Machine-learning estimates, not calculations

compound, functional, remark, work of separation (WoS) [J/m²]
Nb3Si2(100) on an AgCd2GaS4(100) substrate, ML-estimated r²SCAN+rVV10, this method failed a lab check: work of separation, 2.75
P6322 Ni3N(0001) on P4/mmm CuAu(110), ML-estimated r²SCAN+rVV10, -, 3.61
Fm-3m Al(111) on Fm-3m Cu(100), ML-estimated r²SCAN+rVV10, -, 3.19
YGe3(001) on a samarium oxysulfide (0001) substrate, ML-estimated r²SCAN+rVV10, this method failed a lab check: work of separation, 1.2
Fm-3m Cu(100) on I4/mmm CaO2(001), ML-estimated r²SCAN+rVV10, this method failed a lab check: work of separation, 3.19
titanium disilicide (010) [Cmcm] on a rhodium silicide (100) substrate, ML-estimated r²SCAN+rVV10, -, 3.06
Rb2Se3(010) on a lanthanum rhodate (100) substrate, ML-estimated r²SCAN+rVV10, -, 0.73
silver indium sulfide (110) on a germanium(111) substrate, ML-estimated r²SCAN+rVV10, -, 1.17
beryllium(0001) on a zirconium nitride (100) substrate, ML-estimated r²SCAN+rVV10, -, 2.19
indium(110) on a rhombohedral alumina(0001) substrate, ML-estimated r²SCAN+rVV10, this method failed a lab check: work of separation, 0.92
SrPd2(100) on a vanadium monoboride (010) substrate, ML-estimated r²SCAN+rVV10, -, 3.13
F-43m GaSb(100) on Ima2 Ba2In2O5(100), ML-estimated r²SCAN+rVV10, -, 2.95
Im-3m Ta(100) on P42/mnm TiO2(101), ML-estimated r²SCAN+rVV10, this method failed a lab check: work of separation, 2.94
nickel arsenide (10-11) on a Nb6C5(021) substrate, ML-estimated r²SCAN+rVV10, -, 3.02
tantalum nitride (11-20) [P-62m] on a lutetium(10-11) substrate, ML-estimated r²SCAN+rVV10, -, 3.97
Pnma HfSi(210) on P63/mmc Pt2B(0001), ML-estimated r²SCAN+rVV10, -, 3.66